Estimated by a model fitted to DFT

* Ir$_4$Si$_5$(001) (P2$_1$/m)/molybdenum trioxide (100) (Pnma) interface: estimated r2SCAN+rVV10 (remark: this method failed a lab check: work of separation) W$_{sep}$ 1.97 J m-2
* Fm-3m Cu(100) on Pm-3m PrHg(100): estimated r2SCAN+rVV10 W$_{sep}$ 2.57 J m-2
* LiPb(01-12) (R-3m)/TlAgTe(001) (Pnma) interface: estimated r2SCAN+rVV10 (remark: this method failed a lab check: work of separation) W$_{sep}$ 0.69 J m-2
* Ga(010) on SrMoO3(110) (cubic perovskite structure): estimated r2SCAN+rVV10 (remark: this method has passed no lab check, and failed one on pairs that react) W$_{sep}$ 1.41 J m-2
* copper monotelluride (001) (Pmmn)/sodium bromide (110) (Fm-3m) interface: estimated r2SCAN+rVV10 (remark: this method failed a lab check: work of separation) W$_{sep}$ 0.16 J m-2
* Fm-3m ThN(100) on Ibam Ti6Ge5(010): estimated r2SCAN+rVV10 W$_{sep}$ 2.21 J m-2
* PtCoO$_2$(01-12) (R-3m)/TlAsS$_2$(001) (P2$_1$/c) interface: estimated r2SCAN+rVV10 (remark: this method failed a lab check: work of separation) W$_{sep}$ 0.9 J m-2
* tantalum triselenide (10-1) (P2$_1$/m)/thorium(111) (Fm-3m) interface: estimated r2SCAN+rVV10 W$_{sep}$ 2.15 J m-2
* HgIn(10-14) (R-3m)/Fe$_3$Al$_2$Si$_4$(001) (Cmcm) interface: estimated r2SCAN+rVV10 W$_{sep}$ 2.18 J m-2
* CoPt(001) (P4/mmm)/chromium tetraboride (101) (Pnnm) interface: estimated r2SCAN+rVV10 W$_{sep}$ 4.41 J m-2
* germanium(111) (Fd-3m)/gallium(II) sulfide (0001) (P6$_3$/mmc) interface: estimated r2SCAN+rVV10 W$_{sep}$ 0.33 J m-2
* nickel disilicide (110) (Fm-3m)/cesium oxide (10-14) (R-3m) interface: estimated r2SCAN+rVV10 (remark: this method failed a lab check: work of separation) W$_{sep}$ 0.62 J m-2
* P21/m Nb2Se3(10-1) on Fd-3m LiZn(110): estimated r2SCAN+rVV10 W$_{sep}$ 1.13 J m-2
* NbRuSb(100) (F-43m)/cuprous oxide (110) (Pn-3m) interface: estimated r2SCAN+rVV10 W$_{sep}$ 2.3 J m-2
* CuAu(101)/strontium molybdate (001) interface: estimated r2SCAN+rVV10 (remark: this method failed a lab check: a work of adhesion's change between two substrates) W$_{sep}$ 0.55 J m-2
* HoTl(110) (Pm-3m)/scandium(III) telluride (001) (Fddd) interface: estimated r2SCAN+rVV10 (remark: this method failed a lab check: work of separation) W$_{sep}$ 1.12 J m-2
* PrCd(100) (Pm-3m)/indium bismuthide (001) (P4/nmm) interface: estimated r2SCAN+rVV10 W$_{sep}$ 1.73 J m-2
* nickel carbide (10-14) (R-3c)/zirconium nitride (100) (Fm-3m) interface: estimated r2SCAN+rVV10 W$_{sep}$ 3.39 J m-2
* Ti$_5$Al$_2$C$_3$(0001) (R-3m)/thulium(0001) (P6$_3$/mmc) interface: estimated r2SCAN+rVV10 W$_{sep}$ 3.19 J m-2
* titanium carbide (100) (Fm-3m)/sodium oxide (110) (Fm-3m) interface: estimated r2SCAN+rVV10 (remark: this method failed a lab check: work of separation) W$_{sep}$ 0.9 J m-2
* CuScS$_2$(11-20) (P3m1)/zinc orthostannate (001) (Imma) [spinel (100)] interface: estimated r2SCAN+rVV10 W$_{sep}$ 1.49 J m-2
* LaRh(010) (Cmcm)/VTc(110) (Pm-3m) interface: estimated r2SCAN+rVV10 W$_{sep}$ 3.01 J m-2
* MgAu(110) (Pm-3m)/strontium telluride (100) (Fm-3m) interface: estimated r2SCAN+rVV10 (remark: this method failed a lab check: work of separation) W$_{sep}$ 0.85 J m-2
* molybdenum(111) (Im-3m)/tungsten(110) (Im-3m) interface: estimated r2SCAN+rVV10 W$_{sep}$ 4.94 J m-2
* R-3m Pt3Te4(0001) on P-6m2 NbN(10-12): estimated r2SCAN+rVV10 W$_{sep}$ 2.09 J m-2
* tungsten carbide (10-10) (P-6m2)/IrGe(011) (Pnma) interface: estimated r2SCAN+rVV10 W$_{sep}$ 2.87 J m-2
* calcium pyrotantalate (110) (Fd-3m)/LiTa$_3$O$_8$(110) (C2/c) interface: estimated r2SCAN+rVV10 W$_{sep}$ 1.23 J m-2
* praseodymium oxysulfide (0001) (P-3m1)/lithium telluride (111) (Fm-3m) interface: estimated r2SCAN+rVV10 W$_{sep}$ 0.57 J m-2
* antimony(0001) (R-3m)/zirconia(100) (P4$_2$/nmc) interface: estimated r2SCAN+rVV10 (remark: this method failed a lab check: work of separation) W$_{sep}$ 0.5 J m-2
* Sr$_3$SnO(100) (Pm-3m)/Zr$_3$Ge(100) (P4$_2$/n) interface: estimated r2SCAN+rVV10 W$_{sep}$ 1.77 J m-2
* Pm(0001) (P6$_3$/mmc)/sodium phosphide (10-10) (P6$_3$/mmc) interface: estimated r2SCAN+rVV10 (remark: this method failed a lab check: work of separation) W$_{sep}$ 1.02 J m-2
* titanium cobalt antimonide (110) (F-43m)/silver phosphate (110) (P-43n) interface: estimated r2SCAN+rVV10 W$_{sep}$ 2.11 J m-2